| Crystal | Theory | Electron barrier [eV] |
|---|---|---|
| In(101) on LaPO4(010) (monazite structure) | ML-r²SCAN+rVV10 with HSE06 band edges | 3.2 |
| Ce(001) bonded to LaInO₃(001) | ML-r²SCAN+rVV10 with HSE06 band edges | 0.6 |
| La(001) bonded to Ti-ended PbTiO₃(100) | ML-r²SCAN+rVV10 with HSE06 band edges | 0.2 |
| Pb(001) on ScPO4(100) (zircon structure) | ML-r²SCAN+rVV10 with HSE06 band edges | 1.7 |
| CuPd(110) bonded to CeO₂(111) | ML-r²SCAN+rVV10 with HSE06 band edges | 0.9 |
| Ir(111) on LaInO3(100) (orthorhombic perovskite structure) | ML-r²SCAN+rVV10 with HSE06 band edges | 1.9 |
| CoAl(110) bonded to BaSO₄(100) | ML-r²SCAN+rVV10 with HSE06 band edges | 3.2 |
| Al₃Sc(111) bonded to β-silicon nitride-structured Si₃N₄(0001) | ML-r²SCAN+rVV10 with HSE06 band edges | 3.5 |
| La(001) bonded to CaF₂(111) | ML-r²SCAN+rVV10 with HSE06 band edges | 1.9 |
| Rh(001) on MgO(001) (rock salt structure) | ML-r²SCAN+rVV10 with HSE06 band edges | 3.8 |
| Pt(111) bonded to MgGa₂O₄(001) | ML-r²SCAN+rVV10 with HSE06 band edges | 2.4 |
| Ti(0001) bonded to KBr(110) | ML-r²SCAN+rVV10 with HSE06 band edges | 0.9 |